Estimates, from a fitted model

# ML-estimated enthalpy of formation [eV/at.]; ML-estimated volume per atom V₀ [Å³/atom]
ThMn13 -0.05 13.98
orthorhombic ThNiTe3 (Cmcm) -0.92 26.8
U2H4PbO10 -2.06 12.92
AcThBr7 -2.20 32.7
O4CaU -3.44 13.30
UCs2O6 -2.18 19.40
ThCo3 -0.20 15.36
Na3Pa5O14 -3.49 14.15
tetragonal Li4US5 (I4/m) -1.53 18.70